# Learned estimates of DFT results for known or invented materials (not simulated directly)

With ML-r2SCAN, we obtain for RbCsSeO4 [P63] an enthalpy of formation of -1.53 eV/atom. Calculations on MgScGe8Pd12 [P1, no. 1] with ML-r2SCAN yield an enthalpy of formation of -0.51 eV/atom. Calculations on La3YNb3Se7S3 [Cmmm] with ML-r2SCAN+rVV10 yield an enthalpy of formation of -1.80 eV/atom. With ML-r2SCAN, we obtain for Ca3Ga3Ir2 [Cmcm] an enthalpy of formation of -0.62 eV/atom. With ML-r2SCAN+rVV10, we obtain for C14Nb4Cl4F6 [P-1] an enthalpy of formation of -0.99 eV/atom. Calculations on TaNb3Te8 [R-3m, no. 166] with ML-r2SCAN+rVV10 yield an enthalpy of formation of -0.47 eV/atom. With ML-r2SCAN, we obtain for Y3Tl2Mo3O2 [P-3m1, no. 164] an enthalpy of formation of -1.19 eV/atom. Calculations on Cu2Mg7S8 [P6/mmm] with ML-HSEsol yield an enthalpy of formation of -1.35 eV/atom.